Compound	Symmetry	Case	Theory	Remark	Result
ordered CsKAgIn2.5Ga0.5Te6	C2/c	temperature: 300	ML-r²SCAN	-	isotopically pure average lattice thermal conductivity at 300 K (r2SCAN, BTE) 0.240 W/m-K
BaSrScGaSiO3	P4/nmm	(001)-oriented surface	ML-GGA-PBEsol	-	surface energy per unit area 0.62 J/m²
Sr6Co6Te26Pt5	P-31m	(11-24)-oriented surface	ML-r²SCAN	-	surface energy per unit area 0.43 J/m²
Sr2SnSe5	P21212	-	ML-r2SCAN+rVV10	-	static dielectric constant κ 14.6
TlSmS2	R-3m	(10-110) surface, from the bulk band edges	ML-HSE	4f levels left out	ionization potential (IP) 4.78 eV
Au(001) on Sc-ended ScB2(0001) (aluminium diboride structure)	-	-	ML-r2SCAN+rVV10	this method failed a lab check	interfacial work of separation 4.05 J/m²
orthorhombic TiGe2(111)/orthorhombic LaBO3(011) Schottky contact	-	-	ML-r2SCAN+rVV10 with HSE06 band edges	this method failed a lab check	n-SBH 4.00 eV
Hf2MnGe3O12	I4/mmm	-	ML-r²SCAN	-	predicted VBM–CBM gap 1.68 eV